Pr3Tl2HgGe3N6Cl11 [P1] | ML-r2SCAN+rVV10 (remark: 4f levels left out) | estimated band gap: 2.61 eV
Ti3Si2N6 [P-3m1] | ML-r²SCAN | estimated band gap: 0.00 eV
PtPdGa [Pnma] | ML-r²SCAN | estimated band gap: 0.00 eV
Li8Nb8O27 [C222] | ML-r²SCAN | estimated band gap: 2.03 eV